Every entry in this file is a machine-learned estimate of what the listed functional would return, not a calculated or measured result. Some random noise has been added.

For the segregation energy (best interface site versus semiconductor bulk, negative values favour pile-up) of the Sn_Ge substitutional defect sitting between the Sr film and the Ge(001) surface (remark: an idealized interface), estimated r2SCAN yields -1.3 eV.
Note that the estimated r2SCAN best-site segregation energy for the Sr/Si(001) interface with interstitial Au (remark: an idealized interface) is about -4.1 eV.
The estimated r2SCAN value of the interfacial dopant segregation energy for substitutional Si where Er5Si3 meets Ge(111) (remark: an idealized interface) is 0.13 eV.
Within estimated r2SCAN, the segregation energy per dopant atom for S on the Si sublattice placed at the Er-on-SiGe(001) interface (remark: an idealized interface) comes to -5.7 eV.
For the Be_Si substitutional defect at the junction of Rh2Si (Co2Si type) and SiGe(001) (remark: an idealized interface), the dopant segregation energy (best interface site relative to the semiconductor interior, negative if the interface is preferred) at the estimated r2SCAN level of theory is -0.97 eV.
In estimated r2SCAN, the segregation energy (minimum dopant energy over interface sites minus its energy within the semiconductor) associated with an interstitial Ag atom located at the Si(001)/amorphous ScTaO4 boundary (remark: an idealized interface; a learned potential made the glass) is -1.9 eV.
For a system consisting of one Cu atom in an interstitial position at the buried interface of NiSb (NiAs type)-covered SiGe(001) (remark: an idealized interface), the estimated r2SCAN segregation energy (minimum dopant energy over interface sites minus its energy within the semiconductor) is about -1.72 eV.
The bulk-to-interface segregation energy that estimated r2SCAN assigns to interstitial O at the Ge(111) face beneath a layer of Nb3Ge (remark: an idealized interface) is -1.12 eV.
The estimated r2SCAN number for the interfacial segregation energy of the TiCu/Si(001) heterointerface hosting an extra Na atom between lattice sites (remark: an idealized interface) is -1.0 eV.
The estimated r2SCAN value of the best-site segregation energy (interface minus semiconductor interior) for the Ta interstitial sitting between the Ir2Si (Co2Si type) film and the Ge(110) surface (remark: an idealized interface) is -4.04 eV.
The value we adopt for the estimated r2SCAN interfacial segregation energy of the Sc_i defect at an interface site in the PdBi2/SiGe(110) stack (remark: an idealized interface) is -2.45 eV.
The estimated r2SCAN number for the interfacial dopant segregation energy of interstitial Pt at the interface of Re (hcp) on Si(001) (remark: an idealized interface) is -3.2 eV.
Note that the estimated r2SCAN interface segregation energy for the Cr/Ge(111) heterointerface hosting one Ta atom in an interstitial position (remark: an idealized interface) is -2.6 eV.
